amorphous Y48Al35Hf17 oxide by ML-r2SCAN+rVV10 (remark: a learned potential made the glass) => dens. 5.42 g cm⁻³
amorphous Al54Ir46 oxynitride with 25% N by ML-r2SCAN+rVV10 (remark: a learned potential made the glass) => dens. 6.65 g cm⁻³
amorphous B72Ti28 oxide by ML-r2SCAN+rVV10 (remark: a learned potential made the glass) => dens. 2.48 g cm⁻³
a-Hf₀.₅₄Si₀.₃₃Al₀.₁₃O₀.₁₀₆N₁.₂₁₉ by ML-r2SCAN+rVV10 (remark: a learned potential made the glass) => dens. 7.42 g cm⁻³
amorphous 65.8SiO₂·29.5B₂O₃·4.7Li₂O by ML-r2SCAN+rVV10 (remark: a learned potential made the glass) => dens. 2.08 g cm⁻³
a-Si₇Sb₁₆Te₇₁Se₆ by ML-r2SCAN+rVV10 (remark: a learned potential made the glass) => dens. 5.47 g cm⁻³
amorphous Hf70Mo17Ti13 oxide by ML-r2SCAN+rVV10 (remark: a learned potential made the glass) => dens. 7.93 g cm⁻³
amorphous Si56Sr27Y17 oxide by ML-r2SCAN+rVV10 (remark: a learned potential made the glass) => dens. 3.54 g cm⁻³